Within ML-r2SCAN+rVV10, NiMnSb(110) on Cu(110) (remark: this method failed a lab check) is found to have a separation work of 2.72 J/m^2. Within ML-r2SCAN+rVV10, P63/mmc Zn(0001) on Pnma GdScO3(100) (remark: this method failed a lab check) is found to have a separation work of 0.84 J/m^2. Within ML-r2SCAN+rVV10, LiCl(100) on Bi2TeO6(111) (remark: this method failed a lab check) is found to have a separation work of 0.61 J/m^2. Ni2Si(001) on SrS2(001) was studied in ML-r2SCAN+rVV10 (remark: this method failed a lab check), where its separation work equals 2.35 J/m^2.